crystal, space group, case, theory, remark, E_vac − E_VBM [eV]
Al(BH)2I·2H2O, C2/c, "(100) surface, from the bulk band edges", ML-HSE06, -, 6.8
Cd5P4, Cmce, "(001) surface, from the bulk band edges", ML-HSE06, -, 4.5
CuNa2FeO3, Pnma, "(100) surface, from the bulk band edges", ML-HSE06, -, 4.6
FeS2, P-1, "(10-1) surface, from the bulk band edges", ML-r2SCAN+rVV10, -, 5.4
Mg4Te3S, Pmn21, "(110) surface, from the bulk band edges", ML-HSE06, -, 6.5
Zr2Cl3F3, I-43m, "(110) surface, from the bulk band edges", ML-r2SCAN+U, -, 4.7
Tm2Lu2Zr3O12, P21/c, "(30-2) surface, from the bulk band edges", ML-r²SCAN, 4f levels left out, 6.6
CsGeNbS5, P-1, "(010) surface, from the bulk band edges", ML-r2SCAN+rVV10, -, 5.3
IrP3O9, P-1, "(001) surface, from the bulk band edges", ML-HSE06, -, 7.8
La2O2Se, C2/m, "(110) surface, from the bulk band edges", ML-r²SCAN, -, 4.7
LiTiVF6, P-3m1, "(0001) surface, from the bulk band edges", ML-r²SCAN, -, 3.9
SrCoGe2S6, C2/c, "(110) surface, from the bulk band edges", ML-r2SCAN+U, -, 6.2
AgAuF4, I4/mcm, "(100) surface, from the bulk band edges", ML-HSE06, -, 8.3
La2Mo4O15, P21/c, "(100) surface, from the bulk band edges", ML-HSE06, -, 9.1
C14H14BrNO2, Cc, "(110) surface, from the bulk band edges", ML-r2SCAN+rVV10, -, 5.6
K3HoBr6, P21/c, "(010) surface, from the bulk band edges", ML-r2SCAN+rVV10, 4f levels left out, 7.2